ML-DFT (r2SCAN) predicts that largely disordered Zn3Ca on an a-Al2O3 substrate, interfacial oxygen 7 nm⁻² (remark: a learned potential made the glass; this method failed a lab check) has an effective work function of 3.77 eV.
ML-DFT (r2SCAN) predicts that Cr3Ni on amorphous SiO2 (remark: a learned potential made the glass; this method failed a lab check) has an effective work function of 4.15 eV.
ML-DFT (r2SCAN) gives Os3Fe on an a-ZrO2 substrate (remark: a learned potential made the glass; this method failed a lab check) an effective work function of 4.50 eV.
ML-DFT (r2SCAN) gives crystalline TaVC2 on an a-HfO2 substrate, interfacial oxygen 4.5 nm⁻² (remark: a learned potential made the glass; this method failed a lab check) an effective work function of 3.94 eV.
ML-DFT (r2SCAN) gives LaNi on an a-HfO2 substrate (remark: a learned potential made the glass; this method failed a lab check) an effective work function of 3.33 eV.
ML-DFT (r2SCAN) gives crystalline trinickel aluminide on an a-Al2O3 substrate, interfacial oxygen 7 nm⁻² (remark: a learned potential made the glass; this method failed a lab check) an effective work function of 5.50 eV.
ML-DFT (r2SCAN) gives Rh3Mo on an a-SiO2 substrate (remark: a learned potential made the glass; this method failed a lab check) an effective work function of 4.45 eV.
ML-DFT (r2SCAN) gives Zr3Hf on amorphous SiO2 (remark: a learned potential made the glass; this method failed a lab check) an effective work function of 3.68 eV.